Crystal	Symmetry	Case	Functional	Remark	Result
C2/m Ni3Sn4(20-1) on Pnma Sb2S3(100)	-	-	ML-r2SCAN+rVV10 with HSE06 band edges	this method failed a lab check	φBn 0.62 eV
CdSn2P4PdO15	Cmcm	Pd_{i} center	ML-HSE	further charges may be stable	(+/0) level relative to the valence band maximum 1.73 eV
CuYSb	P-6m2	-	ML-r²SCAN	-	predicted band-gap energy 0.00 eV
ZnCa5O6	C2/m	-	ML-HSE	-	high-frequency dielectric constant 3.58
InSrN2	R-3m	-	ML-r²SCAN	-	formation energy -0.25 eV/atom
GdMoO4F	P-1	at 300 K	ML-r²SCAN	-	isotopically pure κph 1.82 W m⁻¹ K⁻¹
amorphous Al52Si42B6 oxynitride with 13% N	-	-	ML-r2SCAN with HSE06's shift	a learned potential made the glass; this method failed a lab check	predicted Tauc bandgap Eg 5.82 eV
SrSiSb2Pt12	Pmm2	-	ML-r²SCAN	-	formation energy -0.44 eV/atom
β-AlIn0.5Ga0.5O3/β-In0.25Ga1.75O3 on β-Al0.5In0.25Ga1.25O3(010)	-	-	an ML model of a dielectric-dependent hybrid + spin-orbit coupling	this method failed a lab check	conduction band step from the first layer to the second layer -0.27 eV
LiSbTe2	Pnma	-	ML-r²SCAN	-	hole effective mass 0.78 m₀
AgSc3Sr2Sb4	Pm	-	ML-r2SCAN+rVV10	-	ħω_p 1.37 eV
junction between In0.375Ga0.625As0.8125Sb0.1875 and Al0.125Ga0.875Sb (substrate: In0.4375Al0.5625Sb(001))	-	-	ML-HSE06 + spin-orbit coupling	this method failed a lab check	valence band step from the second layer to the first layer -0.10 eV
SrRuO3(010) on a Se(10-10) substrate	-	-	ML-r2SCAN+rVV10	this method failed a lab check	work per unit area to separate the interface into two free surfaces 1.05 J/m²
Si3N4	P63/m	P on Si's site	ML-r²SCAN	further charges may be stable	(0/−) level relative to the valence band maximum 4.10 eV
amorphous Ge13Sb6Te29S52	-	-	ML-r2SCAN+D3	a learned potential made the glass	predicted bandgap energy with band tails omitted 1.46 eV
Rh(111) on ZrN(110) (rock salt structure)	-	-	ML-r2SCAN+rVV10	this method failed a lab check	reversible work per unit area to separate the interface into two free surfaces 4.12 J/m²